Rough figures, taken from calculations and perturbed at random

When a monovacancy paired with a monovacancy in diamond cubic silicon (space group Fd-3m) is calculated with approximate HSE06 hybrid DFT, the trap level Et − Ev (+/0) is 0.21 eV. When a vacancy of La next to a vacancy of O in hexagonal La2O3 (space group P-3m1) is calculated with approximate HSE06 hybrid DFT (remark: v_La–v_O(-5) may not be converged), the trap level Et − Ev (3−/5−) is 5.45 eV. We ran approximate HSE06 hybrid DFT on Ga on As's site next to interstitial Li in zinc-blende GaAs (space group F-43m) and found that its trap level Et − Ev (+/0) is 0.23 eV. When a Sn dopant on a Hf site paired with a Sc dopant on a Hf site in monoclinic hafnia is calculated with approximate HSE06 hybrid DFT, the trap level Et − Ev (−/3−) is 4.5 eV. When an O dopant on a N site paired with a Mg dopant on a Si site in β-silicon nitride is calculated with approximate HSE06 hybrid DFT, the trap level Et − Ev (+/0) is -0.01 eV. When an Al vacancy defect paired with a Cl dopant on an O site in corundum (aluminum oxide) is calculated with approximate HSE06 hybrid DFT (remark: Cl_O–v_Al(+3) can rearrange into a lower defect; Cl_O–v_Al(+2) can rearrange into a lower defect; Cl_O–v_Al can rearrange into a lower defect), the trap level Et − Ev (3+/2+) is 0.65 eV. We ran approximate HSE06 hybrid DFT on a Ti dopant on a Hf site paired with a La dopant on a Hf site in hafnon (hafnium orthosilicate) and found that its trap level Et − Ev (2−/3−) is 6.44 eV. When a Re dopant on a Mo site paired with an O dopant on a S site in molybdenite (molybdenum disulphide) (space group P6₃/mmc) is calculated with approximate HSE06 hybrid DFT (remark: at or just beyond a band edge in HSE06), the trap level Et − Ev (0/−) is 1.48 eV. We ran approximate HSE06 hybrid DFT on a Si vacancy defect paired with a C antisite on the Si site in 4H-silicon carbide (remark: C_Si–v_Si can rearrange into a lower defect) and found that its trap level Et − Ev (−/2−) is 2.34 eV. We ran approximate HSE06 hybrid DFT on a vacancy of S next to a vacancy of W in 2H-WS2 (space group P63/mmc) (remark: a lower state of v_S–v_W(-1) may be missing) and found that its trap level Et − Ev (−/2−) is 1.08 eV. We ran approximate HSE06 hybrid DFT on a N vacancy defect in w-aluminum nitride and found that its trap level Et − Ev (0/−) is 4.96 eV. When a F dopant on a N site paired with an Al dopant on a Ga site in wurtzite gallium(III) nitride is calculated with approximate HSE06 hybrid DFT, the trap level Et − Ev (2+/0) is 2.33 eV.